* amorphous Ta0.6Ca0.4O1.9 on monolayer WS2: ML-r²SCAN with hybrid band edges (remark: a learned potential made the glass; this method failed a lab check) conduction-band offset ΔEc (barrier for electrons) 1.84 eV
* amorphous Zr0.7P0.3O1.84N0.2 on GaN: ML-r²SCAN with hybrid band edges (remark: a learned potential made the glass; this method failed a lab check) conduction-band offset ΔEc (barrier for electrons) 1.91 eV
* a-Mg0.8Y0.2O1.1 on top of Si: ML-r²SCAN with hybrid band edges (remark: a learned potential made the glass; this method failed a lab check) conduction-band offset ΔEc (barrier for electrons) 1.49 eV
* a-Lu0.7Al0.3O1.5 on top of 4H-SiC: ML-r²SCAN with hybrid band edges (remark: a learned potential made the glass; this method failed a lab check) conduction-band offset ΔEc (barrier for electrons) 0.45 eV
* amorphous Hf0.9Ba0.1O1.9 on GaN: ML-r²SCAN with hybrid band edges (remark: a learned potential made the glass; this method failed a lab check) conduction-band offset ΔEc (barrier for electrons) 1.98 eV
* a-Lu0.9Ti0.1O1.55 on top of single-layer WSe2: ML-r²SCAN with hybrid band edges (remark: a learned potential made the glass; this method failed a lab check) conduction-band offset ΔEc (barrier for electrons) 2.37 eV
* amorphous Be0.9Si0.1O1.1 on monolayer WS2: ML-r²SCAN with hybrid band edges (remark: a learned potential made the glass; this method failed a lab check) conduction-band offset ΔEc (barrier for electrons) 3.30 eV
* amorphous Al0.5P0.5O1.45N0.36 on 4H-SiC: ML-r²SCAN with hybrid band edges (remark: a learned potential made the glass; this method failed a lab check) conduction-band offset ΔEc (barrier for electrons) 2.45 eV